Machine-learning estimates, not calculations

With surrogate r²SCAN+rVV10, we obtain for YAg (110) [Pm-3m]/V₃Sn (110) [Pm-3n] an ideal work of separation (W_sep) of 3.27 J/m².

Calculations on Ti₅Al₂C₃ (0001) [R-3m]/PtSn₂ (111) [Fm-3m] with surrogate r²SCAN+rVV10 yield an ideal work of separation (W_sep) of 2.81 J/m².

With surrogate r²SCAN+rVV10, we obtain for P21/m Ir4Si5(100) on I-42d CuInS2(101) (remark: this method failed a lab check: work of separation) an ideal work of separation (W_sep) of 1.26 J/m².

Calculations on Au (111) [Fm-3m]/RbTbS₂ (10-14) [R-3m] with surrogate r²SCAN+rVV10 (remark: this method failed a lab check: work of separation) yield an ideal work of separation (W_sep) of 0.76 J/m².

Calculations on I41md TaP(101) on F-43m CdS(110) with surrogate r²SCAN+rVV10 (remark: this method failed a lab check: work of separation) yield an ideal work of separation (W_sep) of 1.71 J/m².

Calculations on Ti₃Al (0001) [P6₃/mmc]/Co₂MnAl (110) [Fm-3m] with surrogate r²SCAN+rVV10 yield an ideal work of separation (W_sep) of 4.46 J/m².

Calculations on Mo₃B₂ (100) [P4/mbm]/LiF (100) [Fm-3m] with surrogate r²SCAN+rVV10 (remark: this method failed a lab check: work of separation) yield an ideal work of separation (W_sep) of 0.9 J/m².

With surrogate r²SCAN+rVV10, we obtain for Fd-3m LuRh2(111) on P63/mmc TaS2(0001) an ideal work of separation (W_sep) of 2.48 J/m².

With surrogate r²SCAN+rVV10, we obtain for Nb₂Se₃ (10-1) [P2₁/m]/Lu (10-11) [P6₃/mmc] an ideal work of separation (W_sep) of 2.23 J/m².

Calculations on Pt₂Ge₃ (201) [Pnma]/TaNi₂ (001) [I4/mmm] with surrogate r²SCAN+rVV10 yield an ideal work of separation (W_sep) of 3.48 J/m².

With surrogate r²SCAN+rVV10, we obtain for LaZn₅ (0001) [P6/mmm]/MgH₂ (101) [P4₂/mnm] (remark: this method failed a lab check: work of separation) an ideal work of separation (W_sep) of 1.17 J/m².

Calculations on ZrW₂ (100) [Fd-3m]/Ag₂BaS₂ (0001) [P-3m1] with surrogate r²SCAN+rVV10 (remark: this method failed a lab check: work of separation) yield an ideal work of separation (W_sep) of 2.49 J/m².

Calculations on Pm-3m VRh3(111) on P-3m1 PtTe2(0001) with surrogate r²SCAN+rVV10 yield an ideal work of separation (W_sep) of 2.1 J/m².

With surrogate r²SCAN+rVV10, we obtain for TiTc (111) [Pm-3m]/Sb (0001) [R-3m] an ideal work of separation (W_sep) of 3.4 J/m².

Calculations on YSe (100) [Fm-3m]/BaZnOS (010) [Cmcm] with surrogate r²SCAN+rVV10 (remark: this method failed a lab check: work of separation) yield an ideal work of separation (W_sep) of 0.66 J/m².

Calculations on P4/mmm NbRu(110) on Fm-3m HfC(100) with surrogate r²SCAN+rVV10 yield an ideal work of separation (W_sep) of 3.66 J/m².